| formula | space group | theory | remark | result |
|---|---|---|---|---|
| NbC(100) contact to ML Sb$_2$Te$_3$ | - | ML-r²SCAN+rVV10 with HSE06 band edges | this method failed a lab check | electron injection barrier -0.37 eV |
| Ti$_2$In$_2$N(10$\bar{1}$1) surface | No. 166 | ML-r²SCAN | - | surface energy 1.25 J/m² |
| AgGdHg$_{10}$Se$_4$S$_8$ | No. 7 | ML-HSE06 | - | estimated bandgap 0.52 eV |
| RaSi$_6$N$_8$(100) surface | No. 44 | ML-r²SCAN | - | ionization energy 5.35 eV |
| YAl$_4$InGa$_4$Au$_2$(10$\bar{1}$1) surface | No. 160 | ML-r²SCAN | - | workfunction 4.18 eV |
| BL CaHI | - | ML-r²SCAN+rVV10 | this method failed a lab check | reversible work of separation per unit interface area 0.229 J/m² |
| amorphous gallium-silicon-tellurium-sulfur (11 at.% Ga, 12 at.% Si, 12 at.% Te and 65 at.% S) | - | ML-r²SCAN+D3 | a learned potential made the glass | estimated electronic band gap ignoring tail states 1.58 eV |
| TaCuGa$_2$(101) surface | No. 123 | ML-r²SCAN | - | workfunction 4.39 eV |
| tetragonal IrO$_2$(100) on a rhombohedral AlF$_3$(01$\bar{1}$2) substrate | - | ML-r²SCAN+rVV10 | this method failed a lab check | work of separation (WoS) 1.73 J/m² |
| lanthanum(III) molybdate | No. 12 | ML-r²SCAN+U | - | bulk modulus K 60 GPa |
| amorphous Ta2O5-Al2O3 (molar ratio 58:42) | - | ML-r²SCAN+rVV10 | a learned potential made the glass | mass density 6.22 g/cm3 |
| Nb(110)/Ca-ended CaZrO$_3$(010) | - | ML-r²SCAN+rVV10 with HSE06 band edges | - | electron injection barrier 1.01 eV |
| Y in Pt at 550 K | - | ML-r²SCAN | - | free energy of grain boundary segregation -0.73 eV |
| CrMnO4Y | Cm | ML-HSE06 | - | estimated bandgap 2.88 eV |
| amorphous Sc0.5Ti0.5O1.07N0.46 on GaN | - | ML-r²SCAN with hybrid band edges | a learned potential made the glass; this method failed a lab check | electron barrier from GaN into Sc$_{0.5}$Ti$_{0.5}$O$_{1.07}$N$_{0.46}$ 0.47 eV |
| AlV$_9$Zn$_3$In | No. 71 | ML-r²SCAN | - | estimated bandgap 0.00 eV |